Machine-learning estimates, not calculations

4H-SiC [P63mc], substitutional W on the Si site adjacent to the C vacancy
functional: estimated HSE06
remark: shallow levels aren't counted
transition level for +1/0 relative to the VBM: 1.22 eV

rutile GeO2 [P42/mnm], complex of substitutional Sc on the Ge sublattice and a H interstitial
functional: ML-estimated HSE06
binding energy (positive if they attract) (Sc_Ge(-1) + H_i(+1) → Sc_Ge–H_i(0)): 0.74 eV

monoclinic HfO2, La_Hf substitution next to tellurium at an oxygen site
functional: ML-estimated HSE06
binding energy with the Fermi level at the host's own trapped hole's level: 0.78 eV

HfZrO4 [Pc], substitutional iron on the zirconium sublattice next to a missing hafnium atom, an ordered alloy
functional: ML-HSE06
binding energy associated with Fe_Zr(-1) + v_Hf(-4) → Fe_Zr–v_Hf(-5): -0.35 eV

β-Ga2O3 [C2/m], single B atom replacing Ga adjacent to interstitial Li
functional: estimated HSE06
remark: shallow levels aren't counted
transition level above valence band (+2/+1): 0.24 eV

Si, 0 state of In(i), diamond-cubic
functional: ML-predicted r2SCAN
hopping barrier for long-range diffusion: 1.31 eV

rhombohedral LaAlO3 [R-3c], Ca on La's site next to interstitial K
functional: ML-estimated HSE06
energy lowering upon pairing, Ca_La(+1) + K_i(+1) → Ca_La–K_i(+2): 0.28 eV

sinoite (Si2N2O), complex of C on the N site and Hf at a Si site
functional: surrogate HSE06
binding energy when E_F lies at the conduction band's bottom: -1.52 eV